ML estimates for real and hypothetical materials:

At the ML-r2SCAN+rVV10 level, glassy Al0.51Ge0.25Si0.24O1.745 (remark: a learned potential made the glass) shows a volumetric mass density of 3.21 g/cm^3. At the ML-r2SCAN+rVV10 level, glassy Ge0.27Sb0.16Te0.4Se0.17 (remark: a learned potential made the glass) shows a volumetric mass density of 5.42 g/cm^3.